Machine-learning estimates, not calculations

{"compound": "4H-SiC", "system": "Br on the C site next to Hf in place of one C atom", "method": "ML-estimated HSE06", "defect-pair binding energy for Br_C(+3) + Hf_C(0) → Br_C–Hf_C(+3) [eV]": 0.45}
{"compound": "zinc-blende GaP", "system": "first-neighbour pair formed by the Nb_Ga substitutional defect and In substituting for Ga", "method": "ML-estimated HSE06", "neutral binding energy [eV]": 0.09}
{"compound": "beta-Si3N4", "space_group": "P63/m", "system": "Sn in place of one Si atom next to Sn replacing a Si atom", "method": "ML-predicted HSE06", "binding energy evaluated at the conduction band's bottom [eV]": -1.24}
{"compound": "alpha-SnO", "system": "nearest-neighbor pair of substitutional indium on the tin sublattice and copper at a tin site", "method": "ML-predicted HSE06", "complex binding energy for total charge -2 [eV]": -0.16}
{"compound": "quartz (SiO2)", "space_group": "P3221", "system": "Cd_Si-Mg_Si pair", "method": "ML-estimated HSE06", "fixed-charge binding energy (q = -2) [eV]": 1.11}
{"compound": "silicon", "system": "nearest-neighbor pair of interstitial sodium and a sodium atom at an interstitial site", "method": "surrogate HSE06", "fixed-charge binding energy (q = +2) [eV]": -0.36}
{"compound": "corundum (Al2O3)", "system": "1NN complex of the Al vacancy with a single Be atom replacing Al", "method": "estimated HSE06", "binding energy (positive if they attract) (Fermi level at the valence band's top) [eV]": -0.15}
{"compound": "β-Ga2O3", "system": "F interstitial beside Mg in place of one Ga atom", "method": "ML-predicted HSE06", "equilibrium binding energy at mid-gap [eV]": -0.02}
{"compound": "wurtzite AlN", "space_group": "P63mc", "system": "Mn at an interstitial site next to the Zr-on-Al substitution", "method": "ML-estimated HSE06", "binding energy (positive if they attract) (Zr_Al(+1) + Mn_i(+3) → Zr_Al–Mn_i(+4)) [eV]": -1.39}
{"compound": "zinc-blende GaSb", "system": "1NN complex of the Ag_Ga substitutional defect with Ge at a site normally held by Ga", "method": "ML-estimated HSE06", "binding energy at E_F = the valence band's top [eV]": 0.19}
{"compound": "fluorite CeO2", "system": "Be replacing a Ce atom next to interstitial Na", "method": "surrogate HSE06", "energy gain upon Be_Ce(-1) + Na_i(+1) → Be_Ce–Na_i(0) [eV]": 1.08}
{"compound": "anatase TiO2", "space_group": "I41/amd", "system": "Li on the Ti sublattice as a nearest neighbour of N at a site normally held by O", "method": "estimated HSE06", "fixed-charge binding energy for Li_Ti(-1) + N_O(+5) → Li_Ti–N_O(+4) [eV]": 3.45}
{"compound": "diamond-cubic Ge", "space_group": "Fd-3m", "system": "nearest-neighbor pair of an extra, interstitial Li atom and a Pd_Ge substitution", "method": "estimated HSE06", "Fermi-level-dependent binding energy at the valence band's top [eV]": 0.22}
{"compound": "rhombohedral LaAlO3", "space_group": "R-3c", "system": "substitutional C on the Al site and substitutional Zr on the La site on neighbouring sites", "method": "surrogate HSE06", "E_B (neutral) [eV]": 1.14}
{"compound": "bixbyite In2O3", "system": "B on In's site next to Zr on In's site", "method": "ML-HSE06", "binding energy with the Fermi level at mid-gap [eV]": 0.19}
{"compound": "periclase (MgO)", "system": "nearest-neighbor pair of a F interstitial and substitutional Fe on the Mg sublattice", "method": "surrogate HSE06", "binding energy of the complex formed via Fe_Mg(-1) + F_i(-1) → Fe_Mg–F_i(-2) [eV]": -0.18}
{"compound": "SiGe, ordered as zinc blende (the real alloy is random)", "system": "1NN complex of Zn occupying one Ge site with an interstitial F atom", "method": "ML-estimated HSE06", "binding energy (positive if they attract) (Zn_Ge(-2) + F_i(+1) → Zn_Ge–F_i(-1)) [eV]": 1.08}
{"compound": "wurtzite BeO", "system": "F on O's site next to interstitial Ni", "method": "estimated HSE06", "fixed-charge binding energy (q = +3) [eV]": -1.87}
{"compound": "wurtzite GaN", "system": "nearest-neighbor pair of a F interstitial and substitutional C on the N sublattice", "method": "ML-HSE06", "E_B (neutral) [eV]": 1.78}
{"compound": "zinc-blende GaAs", "space_group": "F-43m", "system": "Cu-on-Ga substitution directly beside one Ba atom in place of a host Ga atom", "method": "ML-predicted HSE06", "binding energy in the neutral charge state [eV]": 0.74}
{"compound": "hexagonal La2O3", "system": "nearest-neighbor pair of substitutional titanium on the lanthanum sublattice and nitrogen replacing an oxygen atom", "method": "ML-predicted HSE06", "binding energy for N_O(-1) + Ti_La(0) → N_O–Ti_La(-1) [eV]": 0.35}
{"compound": "fluorite CaF2", "system": "Al_Ca-Sr_Ca pair", "method": "ML-estimated HSE06", "pair binding energy at total charge +1 [eV]": 0.28}
{"compound": "zinc-blende InP", "system": "S on the P sublattice next to Ni on the In sublattice", "method": "ML-HSE06", "binding energy of the complex formed via Ni_In(-1) + S_P(+1) → Ni_In–S_P(0) [eV]": 0.52}
{"compound": "cuprite (Cu2O)", "system": "Al_Cu-Fe_i pair", "method": "surrogate HSE06", "energy gain upon Al_Cu(0) + Fe_i(+1) → Al_Cu–Fe_i(+1) [eV]": 0.27}